CsYCu2OI4 (space group Pmma) was studied in ML-DFT (r2SCAN), where its K_0 equals 14.6 GPa.
Within ML-r2SCAN+U, BaUCl6 (space group P-31c) is found to have a CBM effective mass of 26.6 m_0.
Dilute-limit Ir incorporation in bcc Nb was studied in ML-DFT (r2SCAN), where its solution energy relative to the elemental solute equals -1.84 eV.
Within ML-DFT (r2SCAN), CoRuAs6 (space group C2/m) is found to have a bulk resistivity at room temperature of 106 uOhm cm.
Within ML-r2SCAN+rVV10 with HSE06 band edges, Y2Si2O7(110) [C2/m] on a TiO2(100) [P42/mnm] substrate is found to have a barrier height for holes going from the film to the substrate of -0.48 eV.
CoPdRh2O6 (space group Cmmm) was studied in ML-r2SCAN+U, where its predicted energy gap equals 0.00 eV.
Within ML-DFT (r2SCAN), a crystalline Hf3TcC4 gate on a-Al2O3, with 4.5 interfacial O atoms per nm² (remark: a learned potential made the glass) is found to have a rigid work of separation of 2.83 J/m².
Within ML-r2SCAN+rVV10, SrCu4AgGeAuSe10 (space group P4/nmm) is found to have a predicted energy gap of 0.00 eV.
C12H12Fe2O8S2 (space group P-1) was studied in ML-r2SCAN+rVV10, where its CBM effective mass equals 10.4 m_0.
Ce(111) in contact with CaF2(111) was studied in ML-r2SCAN+rVV10 (remark: this method failed a lab check), where its work of separation W_sep equals 0.61 J/m².
Ba2YHf2Zn10Au13 (space group P3m1) was studied in ML-DFT (r2SCAN), where its plasma energy equals 3.69 eV.
BaMg3ZnTe5 (space group C2221) was studied in ML-DFT (r2SCAN), where its K_0 equals 33.6 GPa.
a-B12Co18Fe46Zr24 was studied in ML-DFT (r2SCAN) (remark: a learned potential made the glass), where its formation energy relative to the pure elements equals -0.04 eV atom⁻¹.
the Ge(110)–Cr3Si interface was studied in ML-r2SCAN with HSE06 band edges (remark: this method failed a lab check), where its E_c − E_F at the interface equals 0.50 eV.
Within ML-DFT (r2SCAN), a neutral N vacancy (VN) in Sr3GaN3 (space group P63/m) (under nitrogen-rich conditions) is found to have a defect formation enthalpy ΔH_f of 1.27 eV.
V migration by the vacancy mechanism in Ti2V(PO4)3 (space group R-3c) (charge: 1, path: the easiest) was studied in ML-r2SCAN+U on a learned potential's paths, where its migration barrier equals 2.30 eV.